formula; theory; interface energy [J/m²]
ZrRuSi contact on AlGaAs2 (110); ML-r²SCAN; 0.92